crystal  method  remark  result
a-Si0.64Al0.36O1.19N0.42  ML-DFT-r2SCAN  a learned potential made the glass  predicted band gap Eg including band-tail states 3.76 eV
a-Si0.8Ta0.2O1.09N0.67  ML-DFT-r2SCAN  a learned potential made the glass  predicted band gap Eg including band-tail states 2.34 eV
amorphous Se64Al36 oxynitride with 11% N  ML-DFT-HSE06  a learned potential made the glass  predicted band gap Eg including band-tail states 4.04 eV
amorphous Ga11Si7Se70Te12  ML-DFT-HSE06  a learned potential made the glass  predicted band gap Eg excluding band-tail states 1.80 eV
a-As70S30  ML-DFT-HSE06  a learned potential made the glass  predicted band gap Eg excluding band-tail states 1.99 eV
a-Si0.81Y0.15Al0.04O0.99N0.61  ML-DFT-HSE06  a learned potential made the glass  predicted band gap Eg including band-tail states 4.51 eV
a-Si0.57Al0.36Y0.07O0.93N0.57  ML-DFT-r2SCAN  a learned potential made the glass  predicted band gap Eg including band-tail states 3.47 eV
amorphous Ti80As20 oxide  ML-DFT-HSE06  a learned potential made the glass  predicted band gap Eg including band-tail states 3.86 eV
a-(SiO2)0.74(MgO)0.26  ML-DFT-r2SCAN  a learned potential made the glass  predicted band gap Eg including band-tail states 4.45 eV
a-Bi32Al20Ga9Se39 (at.%)  ML-DFT-HSE06  a learned potential made the glass  predicted band gap Eg excluding band-tail states 1.87 eV
amorphous Si66Y30Sr4 oxynitride with 34% N  ML-DFT-HSE06  a learned potential made the glass  predicted band gap Eg including band-tail states 4.49 eV
amorphous Ge29Te56S15  ML-DFT-HSE06  a learned potential made the glass  predicted band gap Eg excluding band-tail states 1.43 eV